Estimates from a network trained on simulations

[ML-r2SCAN+U] Ti5HfFe2K2O16 (P2_1/m): formation energy = -2.96 eV per atom
[ML-r2SCAN+rVV10] PbLiRbCl6 (P312): hole mass = 11.6 m_e
[ML-HSE] melt-quenched amorphous Ge10Si15Se75 (remark: a learned potential made the glass): predicted gap without tail states = 2.52 eV
[ML-r2SCAN+rVV10] La2KSe6 (I422): shear modulus = 21.1 GPa
[ML-r2SCAN with HSE06 band edges] Si(110)/PdSn interface (remark: this method failed a lab check): electron barrier = 0.63 eV
[ML-r²SCAN] Cu2Ni5V(001) surface (I4/mmm): work function = 4.63 eV
[ML-r²SCAN] Y4Mn2Nb4Si3Sn2C2 (Pmm2): bulk modulus = 114 GPa
[ML-r2SCAN+rVV10] SrGa2Se4 (2L) (remark: this method failed a lab check): work of separation = 0.269 J/m²